# Approximate values from a learned model for known or invented materials

RuTiW [Imma] by ML-r2SCAN meta-GGA → mean interband ε2 from 800 to 2500 nm 42.5
orthorhombic Hf<sub>16</sub>Zn<sub>3</sub>Ga<sub>8</sub>Cu<sub>4</sub>Pd [Immm] by ML-r2SCAN meta-GGA → mean interband ε2 from 800 to 2500 nm 38.2
MnAu2Fe6 [C2/m] by ML-r2SCAN meta-GGA → mean interband ε2 from 800 to 2500 nm 34.1
orthorhombic La<sub>3</sub>Th<sub>2</sub>Ga<sub>7</sub> [Pmmn] by ML-r2SCAN meta-GGA → mean interband ε2 from 800 to 2500 nm 35.3
tetragonal LaNiRhAl<sub>2</sub> [I-4m2] by ML-r2SCAN meta-GGA → mean interband ε2 from 800 to 2500 nm 38.1
hexagonal Pd<sub>2</sub>SiP [P6<sub>3</sub>/mmc] by ML-r2SCAN meta-GGA → mean interband ε2 from 800 to 2500 nm 27.4
orthorhombic AuScSnTe<sub>3</sub> [Cmcm] by ML-r2SCAN meta-GGA → mean interband ε2 from 800 to 2500 nm 6.9
tetragonal In<sub>4</sub>PdZn [I422] by ML-r2SCAN meta-GGA → mean interband ε2 from 800 to 2500 nm 58.0
rhombohedral LaMgPd<sub>4</sub>Sn<sub>2</sub> [R-3m] by ML-r2SCAN meta-GGA → mean interband ε2 from 800 to 2500 nm 29.6
hexagonal Ti<sub>3</sub>VSeS<sub>3</sub> [P6<sub>3</sub>/mmc] by ML-r2SCAN meta-GGA → mean interband ε2 from 800 to 2500 nm 34.5
orthorhombic Nb<sub>12</sub>Cr<sub>2</sub>Si<sub>6</sub>P<sub>3</sub>N<sub>5</sub> [Cmm2] by ML-r2SCAN meta-GGA → mean interband ε2 from 800 to 2500 nm 42.4
monoclinic YPd<sub>3</sub>Hg<sub>9</sub> [C2/m] by ML-r2SCAN meta-GGA → mean interband ε2 from 800 to 2500 nm 47.0
tetragonal GaCo<sub>4</sub> [I4/m] by ML-r2SCAN meta-GGA → mean interband ε2 from 800 to 2500 nm 31.7
monoclinic Ca<sub>2</sub>Co<sub>2</sub>Ge<sub>2</sub>B [C2/m] by ML-r2SCAN meta-GGA → mean interband ε2 from 800 to 2500 nm 21.0
PdK [P-3] by ML-r2SCAN meta-GGA → mean interband ε2 from 800 to 2500 nm 12.2
hexagonal Mg<sub>3</sub>TiAl<sub>3</sub>Ge<sub>2</sub> [P-62m] by ML-r2SCAN meta-GGA → mean interband ε2 from 800 to 2500 nm 28.3
hexagonal CaNi<sub>2</sub>Al<sub>9</sub> [P6/mmm] by ML-r2SCAN meta-GGA → mean interband ε2 from 800 to 2500 nm 34.5
tetragonal Zr<sub>5</sub>Pt<sub>4</sub>Au [P4/mmm] by ML-r2SCAN meta-GGA → mean interband ε2 from 800 to 2500 nm 36.4
tetragonal Ba<sub>4</sub>Al<sub>3</sub>In<sub>2</sub>Ga<sub>3</sub>Sn<sub>8</sub> [P-4m2] by ML-r2SCAN meta-GGA → mean interband ε2 from 800 to 2500 nm 24.8
monoclinic Ba<sub>2</sub>CaPb<sub>2</sub>Sn<sub>4</sub> [C2/m] by ML-r2SCAN+rVV10 → mean interband ε2 from 800 to 2500 nm 24.6
CrAg6Mo3Os2O24 [P-6] by ML-r2SCAN meta-GGA → mean interband ε2 from 800 to 2500 nm 4.9
tetragonal ScPd<sub>8</sub> [I4/mmm] by ML-r2SCAN meta-GGA → mean interband ε2 from 800 to 2500 nm 41.8
rhombohedral La<sub>8</sub>O<sub>10</sub>F<sub>3</sub> [R-3m] by ML-r2SCAN meta-GGA → mean interband ε2 from 800 to 2500 nm 2.0
tetragonal Y<sub>2</sub>RuSnC [P4/mmm] by ML-r2SCAN meta-GGA → mean interband ε2 from 800 to 2500 nm 24.4